Rough figures, taken from calculations and perturbed at random.

Entry for Cr migration by the vacancy mechanism in Rh (Fm-3m, fcc, on Rh's site, paired with a vacancy of Rh): approximate DFT-r2SCAN vacancy formation energy = about 1.98 eV.
The approximate DFT-r2SCAN result for the vacancy formation energy of vacancy-mediated gold diffusion on the rhodium sublattice in fcc Rh (Fm-3m) is about 2.1 eV.
As for vacancy-mediated titanium diffusion on the iridium sublattice in fcc Ir (Fm-3m), the vacancy formation energy with approximate DFT-r2SCAN comes out at about 1.69 eV.
System: Cr migration by the vacancy mechanism in Mo (Im-3m, bcc, on Mo's site, paired with a vacancy of Mo); functional: approximate DFT-r2SCAN; vacancy formation energy: 3.03 eV.
For vacancy-mediated silicon diffusion on the nickel sublattice in fcc Ni (Fm-3m), the approximate DFT-r2SCAN vacancy formation energy is 1.55 eV.
System: Ag migration by the vacancy mechanism in Cu (Fm-3m, fcc, on Cu's site, paired with a vacancy of Cu); functional: approximate DFT-r2SCAN; vacancy formation energy: about 1.80 eV.
For vacancy-mediated zirconium diffusion on the gold sublattice in fcc Au (Fm-3m), the vacancy formation energy at the approximate DFT-r2SCAN level of theory is 0.43 eV.
What does approximate DFT-r2SCAN give for the vacancy formation energy of Pd migration by the vacancy mechanism in Ru (P63/mmc, hcp, on Ru's site, paired with a vacancy of Ru)? about 2.95 eV.
We consider vacancy-mediated manganese diffusion on the platinum sublattice in fcc Pt (Fm-3m) (remark: In r2SCAN the guest polarises the host, so that the supercell has 16 Bohr magnetons at the lowest form, and 8 at the saddle), for which the approximate DFT-r2SCAN vacancy formation energy is about 0.5 eV.
